Output of a DFT surrogate (not first-principles results)

| crystal | functional | remark | ΔE_form [eV per atom] |
|---|---|---|---|
| amorphous Ge37As10S44Se9 | ML-r2SCAN+rVV10 | a learned potential made the glass | -0.17 |